All results below come from a machine-learned surrogate that estimates what the named method would give; none is a calculation or measurement. Some random noise has been added.

Evaluating the binding energy (positive if they attract) (between neutral defects) for N_{S}–Bi_{S} in molybdenite (moly disulfide) (P6_3/mmc) with ML-estimated HSE06 gives about 0.6 eV.
We consider the (Feᵢ + Alᵢ) complex in CuAu-type In₀.₅Ga₀.₅As (an ordered alloy), for which the ML-estimated HSE06 binding energy (positive if they attract) (between neutral defects) is 1.4 eV.
The value we adopt for the ML-estimated HSE06 binding energy (positive if they attract) (between neutral defects) of Sb on O's site next to interstitial vanadium in hexagonal La2O3 (P-3m1) is 3.3 eV.
ML-estimated HSE06 complex binding energy (> 0 is attractive) for neutral pair from neutral constituents for a Ba(Si)-Re(Si) pair in β-N4Si3: 0.7 eV.
